Calculated results with some random noise added

At the approximate HSE06 level, S in place of one N atom next to a Ga vacancy in alpha-GaN (remark: S_N–v_Ga can rearrange into a lower defect) shows a binding energy for E_F pinned at mid-gap of 2.53 eV.

At the approximate HSE06 level, the nearest-neighbour configuration of Zn on the Ga sublattice and one C atom in place of a host O atom in β-Ga2O3 shows a charge-neutral pair binding energy of 1.64 eV.

According to approximate HSE06 hybrid DFT, a P-for-Si substitution next to a vanadium-for-Si substitution in 4H-SiC (P63mc) has a binding energy of the complex (energy released on pairing) for Fermi energy at mid-gap of 0.48 eV.

According to approximate HSE06, oxygen on the sulfur site beside substitutional fluorine on the sulfur sublattice in molybdenite (MoS2) (P63/mmc) has a binding energy with the Fermi level at the conduction band's bottom of 0.76 eV.

At the approximate HSE06 level, Hf occupying one Al site and Ca occupying one Al site on neighbouring sites in alpha-Al2O3 (R-3c) shows an energy lowering upon pairing, Ca_Al(-1) + Hf_Al(0) → Ca_Al–Hf_Al(-1) of 0.15 eV.

At the approximate HSE06 level, one Si atom in place of a host Al atom with Si occupying one Al site as its nearest neighbour in w-AlN shows a charge-conserving binding energy for Si_Al(+1) + Si_Al(+1) → Si_Al–Si_Al(+2) of 0 eV.

According to approximate HSE06, a single Y atom replacing Ca as a nearest neighbour of an empty Ca lattice site in CaF2 (Fm-3m) has a binding energy (Fermi level at mid-gap) of 1.2 eV.

At the approximate HSE06 level, Ca on the Zr sublattice directly beside one H atom in an interstitial position in m-ZrO2 (remark: the host may rearrange around Ca_Zr–H_i(+1); the host may rearrange around Ca_Zr(0)) shows a binding energy (positive if they attract) (Ca_Zr(0) + H_i(+1) → Ca_Zr–H_i(+1)) of 0.39 eV.

According to approximate HSE06, a nearest-neighbor pair of a H atom at an interstitial site and a H interstitial in monoclinic HfO2 has a binding energy, neutral complex from neutral partners of 3.56 eV.

At the approximate HSE06 level, the Ga_Sb-V_Sb complex in zinc-blende GaSb (remark: Ga_Sb–v_Sb(-3) can rearrange into a lower defect; the host may rearrange around Ga_Sb–v_Sb(-3); Ga_Sb–v_Sb can rearrange into a lower defect; v_Sb(-1) can rearrange into a lower defect; v_Sb can rearrange into a lower defect) shows an energy released by the reaction Ga_Sb(-2) + v_Sb(-1) → Ga_Sb–v_Sb(-3) of -0.05 eV.

According to approximate HSE06, the nearest-neighbour configuration of Sn at a site normally held by Ga and one Al atom in place of a host Ga atom in InGaZnO4 (P2/m) (an ordered alloy) has a binding energy evaluated at mid-gap of 0.02 eV.

According to approximate HSE06, the B_Si-P_Si pair in beta-Si3N4 (P63/m) has a complex binding energy, B_Si(-1) + P_Si(-1) → B_Si–P_Si(-2) of 0.13 eV.

According to approximate HSE06, Zr at a Sc site beside Si in place of one Sc atom in bixbyite Sc2O3 has a binding energy in the neutral charge state of 0.41 eV.

At the approximate HSE06 level, a vacancy on the O sublattice as a nearest neighbour of one N atom in place of a host O atom in bixbyite In2O3 (remark: the host may rearrange around N_O–v_O(+6); N_O–v_O(+6) may not be converged; N_O(+5) may not be converged) shows a Fermi-level-dependent binding energy at the host's own trapped hole's level of -2.2 eV.

At the approximate HSE06 level, F on O's site next to Na on Mg's site in B1 MgO shows a binding energy of the neutral pair of 6.96 eV.

At the approximate HSE06 level, a single Zn atom replacing Ga with one H atom in an interstitial position as its nearest neighbour in cubic GaAs shows a binding energy for E_F pinned at the valence band's top of 1 eV.

According to approximate HSE06, Mg substituting for Si with the N-on-O substitution as its nearest neighbour in alpha-quartz SiO2 (P3221) (remark: Mg_Si–N_O can rearrange into a lower defect; the host may rearrange around Mg_Si(+1); a lower state of Mg_Si(+1) may be missing) has a binding energy (positive if they attract) (Mg_Si(+1) + N_O(+1) → Mg_Si–N_O(+2)) of 4.85 eV.

At the approximate HSE06 level, zinc replacing an indium atom paired with a V_In vacancy in zinc-blende InP (F-43m) (remark: Zn_In–v_In can rearrange into a lower defect; v_In can rearrange into a lower defect) shows a stabilization energy of the pair in Zn_In(-1) + v_In(-2) → Zn_In–v_In(-3) of -0.66 eV.

At the approximate HSE06 level, a nearest-neighbor pair of the nitrogen vacancy and a Mg_B substitution in zinc-blende BN (remark: v_N can rearrange into a lower defect) shows a binding energy (positive if they attract) (Mg_B(-1) + v_N(-1) → Mg_B–v_N(-2)) of 2.74 eV.

At the approximate HSE06 level, O on the C sublattice in the first coordination shell of a single C vacancy in cubic diamond (C) shows a binding energy of the pair in charge state +2 of 4.22 eV.

According to approximate HSE06, a nearest-neighbor pair of O on the Se site and Nb substituting for W in 2H-WSe2 (P63/mmc) has an equilibrium binding energy at mid-gap of 0.43 eV.

According to approximate HSE06, the nearest-neighbour pair of one Si atom in an interstitial position and one S atom in place of a host Si atom in diamond cubic Si (remark: S_Si–Si_i(0) has rearranged away from the named sites) has a binding energy of the complex formed via S_Si(0) + Si_i(0) → S_Si–Si_i(0) of 4.46 eV.

At the approximate HSE06 level, the In_Sn-K_Sn complex in litharge-type SnO shows an association energy for In_Sn(-1) + K_Sn(-1) + 2 h⁺ → In_Sn–K_Sn(0) of 0.1 eV.

At the approximate HSE06 level, N on O's site next to interstitial H in quartz-type GeO2 shows a binding energy (positive if they attract) (between neutral defects) of 4.44 eV.

At the approximate HSE06 level, a complex of substitutional Al on the Si sublattice and a missing N atom in orthorhombic Si2N2O (remark: Al_Si–v_N can rearrange into a lower defect; v_N can rearrange into a lower defect) shows an equilibrium binding energy at the conduction band's bottom of -1.03 eV.

At the approximate HSE06 level, the nearest-neighbour configuration of the H_i defect and one N atom in place of a host O atom in zincite (ZnO) shows a complex binding energy with E_F at mid-gap of 1.44 eV.